According to ML-r2SCAN, C3 Co2 Mo2 (space group C2/m, monoclinic) has a bulk modulus of 252 GPa.
According to ML-r2SCAN, Ag3 Ga4 Mn2 S10 (space group Fd-3m, cubic) has a bulk modulus of 81 GPa.
According to ML-r²SCAN+rVV10, Ag1 Ga2 Pt1 Tm1 Zr1 (space group R3m, rhombohedral) has a bulk modulus of 122 GPa.
At the ML-r2SCAN level, Ba1 Ca1 Ga3 (space group Cmcm, orthorhombic) shows a bulk modulus of 38.8 GPa.
At the ML-r2SCAN level, CaLa14Ir (space group Im-3) shows a bulk modulus of 23.6 GPa.
According to ML-r2SCAN, C18 Ge1 Si17 Ta36 (space group R3m, rhombohedral) has a bulk modulus of 234 GPa.
According to ML-r²SCAN+rVV10, S3 Si1 Tl1 (space group P-6m2, hexagonal) has a bulk modulus of 26.1 GPa.
According to ML-r2SCAN, Co5 Ir2 W1 (space group I4/mmm, tetragonal) has a bulk modulus of 246 GPa.
At the ML-r2SCAN level, Bi3 Cl3 Mo1 O6 (space group P2_1/m, monoclinic) shows a bulk modulus of 52 GPa.
According to ML-PBEsol, Co2 Ga1 Mg1 (space group F-43m, cubic) has a bulk modulus of 145 GPa.
At the ML-r2SCAN level, Au6 Ge2 Sn1 (space group C2/m, monoclinic) shows a bulk modulus of 93 GPa.
According to ML-PBEsol, Ac1 Bi4 O15 Sn3 Ti1 (space group Im-3, cubic) has a bulk modulus of 144 GPa.
According to ML-r2SCAN, Cd1 Na3 Sr3 (space group Imm2, orthorhombic) has a bulk modulus of 11.8 GPa.
According to ML-r2SCAN, CaCo2PtSi2 (space group C2221) has a bulk modulus of 149 GPa.
According to ML-r2SCAN, Fe3 Ge3 H1 Li1 Na3 O13 (space group R3c, rhombohedral) has a bulk modulus of 93 GPa.
According to ML-r2SCAN, As1 C18 Li5 (space group P-6m2, hexagonal) has a bulk modulus of 131 GPa.
According to ML-r²SCAN+U, ScTaO4 (space group C2/c) has a bulk modulus of 174 GPa.
At the ML-r2SCAN level, Cr5 F14 Ra5 (space group P1, triclinic) shows a bulk modulus of 53 GPa.
According to ML-r2SCAN, Hf1 Rh4 Sc1 (space group F-43m, cubic) has a bulk modulus of 205 GPa.
According to ML-r2SCAN, Dy6IrSe5 (space group C2/m) has a bulk modulus of 74 GPa.
At the ML-PBEsol level, CdGaAsO (space group R-3) shows a bulk modulus of 70 GPa.
According to ML-r2SCAN, La8 Ni2 Y3 Zn4 (space group R3, rhombohedral) has a bulk modulus of 40.9 GPa.
According to ML-r2SCAN, Nb2CrGa (space group Ama2) has a bulk modulus of 145 GPa.
At the ML-r2SCAN level, Cu2 In3 Sr1 (space group C2/m, monoclinic) shows a bulk modulus of 58 GPa.
According to ML-r²SCAN+U, Bi1 Ni2 O6 Y1 (space group I4mm, tetragonal) has a bulk modulus of 162 GPa.
At the ML-r2SCAN level, W5Rh6Pt (space group R-3m) shows a bulk modulus of 315 GPa.
At the ML-r2SCAN level, Au1 Ca3 Pd2 (space group Cmmm, orthorhombic) shows a bulk modulus of 59 GPa.
According to ML-r2SCAN, Cu2PtNi (space group Pmmm) has a bulk modulus of 200 GPa.
According to ML-r²SCAN+rVV10, BaCuSb (space group P63/mmc) has a bulk modulus of 50.9 GPa.
According to ML-r2SCAN, B6 C6 Nb5 V5 (space group P4/nmm, tetragonal) has a bulk modulus of 299 GPa.
According to ML-r2SCAN, Ba3 O9 Sb1 Sn2 (space group P-3m1, trigonal) has a bulk modulus of 150 GPa.
According to ML-r2SCAN, Ge1 P2 Sc5 (space group Cmcm, orthorhombic) has a bulk modulus of 91 GPa.